Neural-network predictions for materials that may not exist:

ML-r2SCAN+rVV10 with HSE06 band edges predicts that cesium tellurium chloride (100) covered by InGaO3(0001) has an Ev(film) - Ev(substrate) of -1.57 eV.

ML-r2SCAN+rVV10 with HSE06 band edges predicts that Sr4As2O(001) covered by silver aluminum sulfide (110), fit 2 has an Ev(film) - Ev(substrate) of -1.45 eV.

ML-r2SCAN+rVV10 with HSE06 band edges gives lead fluoride (111) covered by aluminum fluoride (01-12) an Ev(film) - Ev(substrate) of -3.58 eV.

ML-r2SCAN+rVV10 with HSE06 band edges gives SiGe(110) covered by lithium selenide (111), fit 2 an Ev(film) - Ev(substrate) of -0.69 eV.

ML-r2SCAN+rVV10 with HSE06 band edges gives hexagonal copper aluminum oxide (11-20) covered by c-BN(110) an Ev(film) - Ev(substrate) of -1.09 eV.

ML-r2SCAN+rVV10 with HSE06 band edges predicts that ScNiSb(110) covered by magnesium bromide (0001) has an Ev(film) - Ev(substrate) of -4.58 eV.

ML-r2SCAN+rVV10 with HSE06 band edges gives hafnium disulfide (0001) covered by iron(II) fluoride (110) an Ev(film) - Ev(substrate) of 0.18 eV.

ML-r2SCAN+rVV10 with HSE06 band edges predicts that tetragonal zirconia(100) covered by calcium pyrotantalate (100), fit 4 has an Ev(film) - Ev(substrate) of 1.82 eV.

ML-r2SCAN+rVV10 with HSE06 band edges predicts that Y6WO12(11-20) covered by sodium fluoride (100) has an Ev(film) - Ev(substrate) of -3.22 eV.

ML-r2SCAN+rVV10 with HSE06 band edges predicts that strontium pyroniobate (010) covered by sodium bromide (100) has an Ev(film) - Ev(substrate) of 0.87 eV.

ML-r2SCAN+rVV10 with HSE06 band edges gives LuNiSb(110) covered by boron subphosphide (10-11) an Ev(film) - Ev(substrate) of -1.64 eV.

ML-r2SCAN+rVV10 with HSE06 band edges predicts that trigonal silica(10-11) covered by calcium titanate (100), fit 2 has an Ev(film) - Ev(substrate) of 1.23 eV.

ML-r2SCAN+rVV10 with HSE06 band edges predicts that SrGeTeO6(0001) covered by RbErO2(10-14) (remark: 4f levels left out) has an Ev(film) - Ev(substrate) of 1.94 eV.

ML-r2SCAN+rVV10 with HSE06 band edges predicts that F-43m CdS(100) on P-3m1 SrMg2Sb2(10-11) has an Ev(film) - Ev(substrate) of -1.57 eV.

ML-r2SCAN+rVV10 with HSE06 band edges predicts that Pnma PbCl2(001) on Fd-3m Ge(111) has an Ev(film) - Ev(substrate) of -3.23 eV.

ML-r2SCAN+rVV10 with HSE06 band edges gives barium stannate (100) covered by calcium pyrovanadate (101) an Ev(film) - Ev(substrate) of -0.54 eV.

ML-r2SCAN+rVV10 with HSE06 band edges predicts that copper indium sulfide (101) covered by cubic strontium zirconate (110) has an Ev(film) - Ev(substrate) of -2.26 eV.

ML-r2SCAN+rVV10 with HSE06 band edges gives scandium fluoride (110) covered by tin selenide (100) [Pnma] an Ev(film) - Ev(substrate) of 6.69 eV.

ML-r2SCAN+rVV10 with HSE06 band edges gives C2/c BiVO4(010) on Pnma BiCuS2(100) an Ev(film) - Ev(substrate) of -2.23 eV.

ML-r2SCAN+rVV10 with HSE06 band edges predicts that hafnium trisulfide (001) covered by aluminum nitride (11-20) has an Ev(film) - Ev(substrate) of 0.22 eV.

ML-r2SCAN+rVV10 with HSE06 band edges gives rhombohedral indium monoselenide (0001) covered by manganese selenide (100) an Ev(film) - Ev(substrate) of 0.90 eV.

ML-r2SCAN+rVV10 with HSE06 band edges gives aluminum fluoride (11-20) covered by AlInP2(112) [zincblende (110)], fit 2 an Ev(film) - Ev(substrate) of 6.60 eV.

ML-r2SCAN+rVV10 with HSE06 band edges predicts that germanium selenide (001) covered by strontium nitride bromide (0001), fit 2 has an Ev(film) - Ev(substrate) of -0.86 eV.

ML-r2SCAN+rVV10 with HSE06 band edges gives strontium titanate (100) covered by AlGaN2(010) [wurtzite (10-10)] an Ev(film) - Ev(substrate) of 0.68 eV.